Pr(CH3ON)2(HCO2)3 in C2
functional: ML-HSE06
remark: 4f levels left out
estimated bandgap: 6.38 eV

Al2SiO5 in P-1
functional: ML-HSE06
estimated bandgap: 7.91 eV

Bi2Ge2O7 in Fd-3m
functional: an ML model of an optimally tuned hybrid with spin-orbit coupling
estimated bandgap: 3.78 eV

Ca2MnVO6 in P-1
functional: ML-HSE06
estimated bandgap: 1.83 eV

BaSrPtO4 in I4mm
functional: ML-HSE06
estimated bandgap: 1.04 eV

Tl2Ag2ZrPt4 in C2/m
functional: ML-HSE06
estimated bandgap: 0.00 eV

Gd5O4(MoO3)2Br3 in Cc
functional: ML-HSE06
estimated bandgap: 2.30 eV

Ag8SiS6 in Pna21
functional: ML-HSE06
estimated bandgap: 1.63 eV

CdAl2GeAs4 in I-42m
functional: ML-HSE06
estimated bandgap: 1.63 eV

Li2MgSi in F-43m
functional: ML-HSE06
estimated bandgap: 0.47 eV

NaGa3Te5 in R32
functional: ML-HSE06
estimated bandgap: 1.83 eV

C21H15FO2P in C2/c
functional: ML-HSE06
estimated bandgap: 3.53 eV

Li4MgGe2Se3Ca4 in C2
functional: ML-HSE06
estimated bandgap: 1.20 eV

Na2BiAlS4 in Pmn21
functional: ML-HSE06
estimated bandgap: 2.72 eV

LaAsTe3 in Pna21
functional: ML-DD-RSH-CAM with spin-orbit coupling
estimated bandgap: 0.75 eV

AgMn2S4 in P2/m
functional: ML-HSE06
estimated bandgap: 0.00 eV

Ba2AcNbO6 in R-3
functional: ML-HSE06
estimated bandgap: 4.74 eV

In4Ga2Pb3O12 in Pnma
functional: ML-DD-r2SCANH with spin-orbit coupling
estimated bandgap: 3.16 eV

MgCaO2 in R3m
functional: ML-HSE06
estimated bandgap: 4.96 eV

Sr2HoAsO6 in P21/c
functional: ML-HSE06
remark: 4f levels left out
estimated bandgap: 5.79 eV

K3NaBe2Cl8 in P-3m1
functional: ML-HSE06
estimated bandgap: 6.90 eV

Pt2Au4GaGe3 in Cmmm
functional: ML-HSE06
estimated bandgap: 0.00 eV

YCrS3 in R3c
functional: ML-HSE06
estimated bandgap: 1.85 eV

Cs2PaAs2Cl32 in Pmm2
functional: ML-HSE06
estimated bandgap: 1.64 eV